Estimated by a model fitted to DFT

According to estimated r2SCAN+rVV10, I4/mcm Mo2B(001) on Fd-3m LaRu2(100) has a work of separation W_sep of 4.19 J/m2.
At the estimated r2SCAN+rVV10 level, F-43m SiC(110) on I-42m Cu2CdGeTe4(110) shows a work of separation W_sep of 1.2 J/m2.
At the estimated r2SCAN+rVV10 level, CdSe (11-20) (P6_3mc)/Ba2OTe (001) (P4/nmm) shows a work of separation W_sep of 0.52 J/m2.
At the estimated r2SCAN+rVV10 level, C2/m Ga4GeO8(001) on I41/amd Mg2NF(001) shows a work of separation W_sep of 1.67 J/m2.
According to estimated r2SCAN+rVV10, Mo3Si (100) (Pm-3n)/YZn (110) (Pm-3m) has a work of separation W_sep of 3.18 J/m2.
According to estimated r2SCAN+rVV10, LaSe (100) (Fm-3m)/NiB (010) (Cmcm) has a work of separation W_sep of 2.02 J/m2.
At the estimated r2SCAN+rVV10 level, MgGeAs2 (001) (I-42d)/GeO2 (110) (P4_2/mnm) shows a work of separation W_sep of 1.62 J/m2.
According to estimated r2SCAN+rVV10, I-42m Cu2CdGeSe4(001) on P63/mmc SrCuAs(10-10) has a work of separation W_sep of 0.85 J/m2.
According to estimated r2SCAN+rVV10, HgIn (01-12) (R-3m)/GaSe (0001) (P-6m2) (remark: this method failed a lab check: work of separation) has a work of separation W_sep of 0.36 J/m2.
According to estimated r2SCAN+rVV10, Pm-3m ScPt(110) on P-3m1 CaMg2Bi2(0001) (remark: this method failed a lab check: work of separation) has a work of separation W_sep of 1.44 J/m2.
According to estimated r2SCAN+rVV10, Pm-3n Mo3Si(100) on I41md NbP(001) has a work of separation W_sep of 5.19 J/m2.
According to estimated r2SCAN+rVV10, Fd-3m C(111) on R3m MoS2(0001) has a work of separation W_sep of 0.88 J/m2.
At the estimated r2SCAN+rVV10 level, LiGa (100) (Fd-3m)/RuSb2 (010) (Pnnm) (remark: this method failed a lab check: work of separation) shows a work of separation W_sep of 1.53 J/m2.
According to estimated r2SCAN+rVV10, Pt3Sn(111) on Hf-ended HfB2(0001) (aluminium diboride structure) (remark: this method has passed no lab check, and failed one on pairs that react) has a work of separation W_sep of 5.07 J/m2.
At the estimated r2SCAN+rVV10 level, Ru2B3 (10-12) (P6_3/mmc)/LiH (100) (Fm-3m) (remark: this method failed a lab check: work of separation) shows a work of separation W_sep of 1.83 J/m2.
According to estimated r2SCAN+rVV10, Fm-3m ErSb(100) on R-3 CrCl3(0001) (remark: this method failed a lab check: work of separation) has a work of separation W_sep of 0.47 J/m2.